Values estimated by a neural network for known or invented materials

1. RbAg2BS3 (Pnma): ML-r²SCAN phonon contribution to the Helmholtz free energy (T = 50 K) 39.7 meV/atom
2. Cl$_4$PdTl$_2$ (P4/mmm, no. 123): ML-r2SCAN+rVV10 phonon contribution to the Helmholtz free energy (T = 50 K) 22.2 meV/atom
3. Fr2NpO4 (I4/mmm): ML-r²SCAN phonon contribution to the Helmholtz free energy (T = 50 K) 41.1 meV/atom
4. CdP4In4S (R3m): ML-r²SCAN phonon contribution to the Helmholtz free energy (T = 50 K) 35.7 meV/atom
5. Hf2ZrNi4Bi2Sb2 (I-42m): ML-r²SCAN phonon contribution to the Helmholtz free energy (T = 50 K) 28.7 meV/atom
6. MoO$_6$Sr$_2$Zr (I4/mmm, no. 139): ML-r2SCAN+U phonon contribution to the Helmholtz free energy (T = 50 K) 56.9 meV/atom
7. O$_9$S$_2$SeTi$_6$ (Cm, no. 8): ML-r2SCAN+rVV10 phonon contribution to the Helmholtz free energy (T = 50 K) 64.5 meV/atom
8. LaMo$_2$O$_8$Rb (C2/m, no. 12): ML-r²SCAN phonon contribution to the Helmholtz free energy (T = 50 K) 64.2 meV/atom